Formula; Space group; System; Functional; Remark; Result
Os3AlSi2; #123; -; ML-r2SCAN; -; Drude plasma frequency 6.76 eV
CrNi3Pt; #12; -; ML-r2SCAN; -; intrinsic resistivity at 300 K 32.2 μΩ cm
CdNiFe4O8; #160; -; ML-HSE06; -; estimated band gap E_g 2.60 eV
ZrWO4; #141; -; ML-r2SCAN; without LO-TO splitting; highest-frequency Γ mode without LO–TO splitting 709 1/cm
NiCo3B2; #191; -; ML-r2SCAN; -; Drude plasma frequency 3.81 eV
CsSm3F10; #225; -; ML-r2SCAN; -; electron effective mass 1.01 mₑ
Na5Ca2MnGeAs5; #36; (110) slab, from the bulk band edges; ML-r2SCAN; -; IP 3.08 eV
Si–As–Te glass (26 at.% Si, 20 at.% As and 54 at.% Te); -; -; ML-r2SCAN+D3; a learned potential made the glass; energy of formation per atom 0.05 eV atom⁻¹